Estimates for ideal, clean interfaces

Crystal & Functional & Remark & Result \\
\hline
Ru2Si (010)/TiAl (001) interface & ML-r²SCAN+rVV10 & - & separation work 5.23 J/m² \\
Re (0001) on top of Sn-terminated Ti2SnC (0001) & ML-r²SCAN+rVV10 & this method has passed no lab check, and failed one on pairs that react & ideal work of separation (W_sep) 3.36 J/m² \\
Ag (111)/DyH2 (110) interface & ML-r²SCAN+rVV10 & - & separation work 1.56 J/m² \\
P63/mmc Hf2S(0001) on Im-3m Cs(110) & ML-r²SCAN+rVV10 & - & separation work 1.29 J/m² \\
CaF2 (110)/Ca3SiO (001) interface & ML-r²SCAN+rVV10 & - & separation work 1.26 J/m² \\
Re (10-10)/BaPd (010) interface & ML-r²SCAN+rVV10 & - & separation work 2.16 J/m² \\
Bi (0001) on top of B-terminated YB2 (0001) & ML-r²SCAN+rVV10 & this method has passed no lab check, and failed one on pairs that react & ideal work of separation (W_sep) 1.44 J/m² \\
Fm-3m SrO(100) on P-3m1 BaMg2P2(0001) & ML-r²SCAN+rVV10 & - & separation work 1.2 J/m² \\